Estimated by a model fitted to DFT

surrogate r²SCAN+rVV10 predicts that hexagonal Nb₅N₆(10-10) grown on tetragonal Nb₅Si₃(100) has a work of separation of 4.4 J/m^2. surrogate r²SCAN+rVV10 gives cubic Li₃Sb(110) grown on chalcopyrite AgAlTe₂(101) a work of separation of 0.64 J/m^2.